# Output of a DFT surrogate for possibly hypothetical materials (not first-principles results)

We ran ML-DFT (r2SCAN) on crystalline TiC on top of a-SiO₂ (remark: a learned potential made the glass; this method failed a lab check) and found that its effective work function (EWF) is 4.65 eV.

We ran ML-DFT (r2SCAN) on cubic Gd₃Sb₅O₁₂ (I4̄3m, No. 217) and found that its static dielectric constant is 18.8.

When the Zn₀.₅Cd₀.₅Se/In₀.₁₈₇₅Al₀.₈₁₂₅As₀.₃₇₅Sb₀.₆₂₅ interface, strained to InP (001) is calculated with ML-HSE06+SOC (remark: this method failed a lab check), the conduction-band offset (In₀.₁₈₇₅Al₀.₈₁₂₅As₀.₃₇₅Sb₀.₆₂₅ minus Zn₀.₅Cd₀.₅Se) is 0.81 eV.

We ran ML-HSE06+D3 on triclinic ordered Sb₂Se₀.₇₅S₂.₂₅ (P1̄, No. 2) and found that its static dielectric constant is 69.

We ran ML-r²SCAN with HSE06's shift on a-Si₀.₀₄Se₀.₆₃S₀.₃₃ (remark: a learned potential made the glass; this method failed a lab check) and found that its predicted Tauc band gap is 1.70 eV.

When monoclinic Ba₂SiTe₄ (P2₁/m, No. 11) (at a temperature of 300 K) is calculated with ML-r²SCAN+rVV10, the lattice thermal conductivity without isotope scattering is 0.63 W/m·K.

We ran ML-DFT (r2SCAN) on trigonal YGaTeO₆ (P3̄1c, No. 163) and found that its E_f is -2.24 eV atom⁻¹.

When hexagonal CsZr₂N₃ (P6̄m2, No. 187) is calculated with ML-hybrid DFT (HSE06), the E_f is -1.25 eV atom⁻¹.

When the (0001) rhombohedral La₈GeSb₃As₄ surface (R3̄m, No. 166) is calculated with ML-RPBE, the oxygen adsorption energy calculated with the RPBE functional is -1.54 eV.

When a-Ge₀.₃₁Te₀.₁₃Se₀.₅₆ is calculated with ML-r²SCAN+rVV10 (remark: a learned potential made the glass), the modulus of elasticity is 16.4 GPa.

We ran ML-r²SCAN on a learned potential's paths on Eu migration by the interstitial mechanism in Eu3YO6 (R-3) (charge: 3, path: the easiest) and found that its diffusion barrier is 1.55 eV.

When a-Ge₀.₁Sb₀.₃Se₀.₄₉S₀.₁₁ is calculated with ML-r²SCAN+D3 (remark: a learned potential made the glass), the predicted band gap excluding tail states is 1.70 eV.